# Predictions of a model fitted to DFT (not simulated directly)

[ML-r²SCAN+rVV10] GdLu2Al5O12 (I4122): bulk modulus K = 194 GPa
[ML-DFT (r2SCAN)] Ca₂In on top of 3C-SiC(110): interfacial energy = 1.69 J/m2
[ML-r²SCAN+D3] a-Ge₂₄As₃Se₃₆Te₃₇ (remark: a learned potential made the glass): predicted E_gap (excl. tail states) = 1.23 eV
[ML-r²SCAN+rVV10 on a learned potential's paths] Hg₂CdS₃ (Cc), Sᵢ migration, path: the easiest: E_mig = 0.27 eV
[ML-DFT (r2SCAN)] Cu₂CeO₂(PO₄)₂ (P312): conduction-band effective mass = 11.8 m_e
[ML-DFT (r2SCAN)] amorphous SiO2/HfO2 with an oxide layer of 75% Po and 25% In (remark: a learned potential made the glass; this method failed a lab check; the HfO2 is largely crystalline): threshold voltage shift = -0.718 V
[ML-DFT (r2SCAN)] BaMgIn₃ (P4/m), (100) surface plane: work function = 3.51 eV
[ML-hybrid DFT (HSE06)] Zn₅Ga₂Se₆S₄ (P1), point defect Se_Zn (remark: further charges may be stable): charge-state transition level (0/-) referenced to the VBM = 1.49 eV
[ML-DFT (r2SCAN)] Ca2P (C2/m): shear elastic modulus = 20.7 GPa
[ML-r²SCAN+D3] a-Ge₂₃Ga₁₆Se₄₂S₁₉ (remark: a learned potential made the glass): predicted E_gap (excl. tail states) = 1.84 eV
[ML-DFT (r2SCAN)] Sc₃PtO (Pbam): bulk modulus K = 128 GPa
[ML-r²SCAN+rVV10] I4/mmm La2O2Te(103) on R-3m CdCN2(11-20) (remark: this method failed a lab check): work per unit area to separate the interface into two free surfaces = 0.85 J/m2
[ML-r²SCAN+rVV10] amorphous 76.8SiO₂–13La₂O₃–10.2MgO (mol%) (remark: a learned potential made the glass): Young modulus = 72 GPa
[ML-hybrid DFT (HSE06)] Mg3GeTe4 (R3m), (11-20) surface, from the bulk band edges: ionization potential = 5.28 eV
[ML-r²SCAN+rVV10] W(110) on ZnTiO3(0001) (ilmenite structure) (remark: this method failed a lab check): reversible work per unit area to separate the interface into two free surfaces = 1.56 J/m2
[ML-hybrid DFT (HSE06)] NiScIO6 (P-31c), (0001) surface, from the bulk band edges: ionization potential = 8.47 eV
[ML-r²SCAN+rVV10 with HSE06 band edges] TaN(100) contact to single-layer PdSe₂ (remark: this method failed a lab check): electron Schottky barrier = 0.98 eV
[ML-DFT (r2SCAN)] PdAs2 on AlGaSb2(001): interfacial energy = 0.55 J/m2
[ML-r²SCAN+rVV10] Fm-3m PtIn2(110) on F-43m ZnSe(111)A (remark: this method failed a lab check): work per unit area to separate the interface into two free surfaces = 0.85 J/m2
[ML-DFT (r2SCAN)] MoPt₅Cu₄ (P4/mmm): predicted E_gap = 0.00 eV
[ML-r²SCAN+rVV10] amorphous 42.7Al₂O₃–38.7TeO₂–18.5La₂O₃ (mol%) (remark: a learned potential made the glass): ΔE_f = -2.80 eV per atom
[ML-r²SCAN with HSE06 band edges] Mg₂Er on top of diamond(111) (remark: this method failed a lab check; 4f levels left out): electron Schottky barrier = 4.19 eV
[ML-r²SCAN with HSE06 band edges] Na2MgZnF6 (P21/c), Al on Zn's site (remark: further charges may be stable): charge-state transition level (+/0) referenced to the VBM = 6.95 eV
[ML-hybrid DFT (HSE06)] FrSc₅Se₈ (C2/m), (131) surface plane, from the bulk band edges: ionization potential = 5.48 eV
[ML-hybrid DFT (HSE06)] a-Ge₂₇As₂₁Te₅₂ (remark: a learned potential made the glass): predicted E_gap (excl. tail states) = 1.32 eV
[ML-r²SCAN+rVV10] a-B₁₈Te₆₉S₁₃ (remark: a learned potential made the glass): density ρ = 4.86 g/cm3
[ML-r²SCAN+rVV10] Rb₃AgTe₂ (R-3c), neutral point defect Vac_Ag, μ_Ag at the Ag-rich limit: E_f = 1.10 eV
[ML-DD-RSH-CAM] Al₂AsSb (I-42d), point defect Sb_Al (remark: further charges may be stable): charge-state transition level (+/0) referenced to the VBM = 1.11 eV
[ML-DFT (r2SCAN)] BaZn24Si6Ge3As6Se22 (P21/c): shear elastic modulus = 29.8 GPa
[ML-r²SCAN with hybrid band edges] Hf₀.₆Be₀.₄O₁.₃₇N₀.₁₅ on a Ga₂AsP substrate (remark: a learned potential made the glass; this method failed a lab check): conduction band discontinuity (insulator relative to the semiconductor) = 1.70 eV
[ML-DFT (r2SCAN)] Ti (P6/mmm), dilute Sb solute: enthalpy of solution from the pure element = -1.33 eV
[ML-DFT (r2SCAN)] Zr₂TaTi₆Ga₂Sn₅ (P4/mbm): plasma energy ħω_p = 2.05 eV